Estimates, from a fitted model

# ML-estimated band gap [eV]; ML-estimated elastic modulus [gigapascals]; ML-estimated thermal conductivity [W m⁻¹ K⁻¹]; ML-estimated highest phonon frequency [meV]
gallium iridium lead sulfide (Ga0.2Ir1.8PbS4) 0.89 90 2.45 49.3
KO6ScTe2 4.06 56 1.57 96.7
Sr12Hg3P7BrO7 1.51 75 1.11 73.6
WSe0.94Te1.06 1.04 77 12.4 35.2
CdS0.61Te0.39 (F-43m) 1.67 44 3.15 34.5
vanadium zinc sulfide (V2ZnS6) 0.73 61 3.20 54.3
Mg2SiS4 4.27 80 2.45 69.2
Ce2Rb8Cl18O53 3.88 19 1.30 137
SbIO2Cl8 2.46 14 0.81 96.9
In8SbAs7 0.27 68 8.3 27.4
cesium rubidium tin iodide (Cs0.7Rb0.3SnI3) 1.36 18 0.294 13.4
MnSb0.16P3.84 (P-1) 0.20 260 10.5 64.9
MnAsSe3 1.58 44 3.41 36.2
Cd0.52Ga0.48Sb0.8S0.2 0.66 62 3.09 38.0
NbLaN2S 1.37 180 3.02 88.4
thallium cadmium tin selenide (Tl2CdSnSe4) 1.21 33 0.488 28.6
K2Ga3AuS0.3Se5.7 1.92 34 0.65 42.0
Ca2Al2Sr3S2O5 4.32 120 2.41 83.1
lead strontium sulfide (Pb0.87Sr0.13S) 1.09 69 0.83 23.5
rubidium lithium gadolinium chloride (Rb2LiGdCl6) 6.07 29 0.92 34.9
PtSe0.02O1.98 1.44 220 47.9 90.3
Sm0.02Br2.87Pb0.98 2.41 18 0.390 21.7
BeGeAs2 1.44 130 37.1 68.9
BiZnBrO2 3.00 59 1.27 73.5
BiAgOS0.9Se0.1 1.38 73 0.490 56.6
CsRbAs2Te8 1.00 21 0.479 29.2
Ho2HgSe4 (Fd-3m) 1.26 54 1.20 27.2
rubidium indium telluride (RbInTe2) (C2/c) 2.01 23 0.92 22.7
lanthanum cerium oxide (La0.05Ce0.95O2) 3.20 220 9.4 61.6
LiEuAs0.99Sb0.01S3 (P2_1/c) 1.75 49 1.19 51.3
Br0.05Cl0.95 3.09 10 1.09 64.5
zinc osmium oxide (ZnOs3O6) 0.36 190 8.4 87.9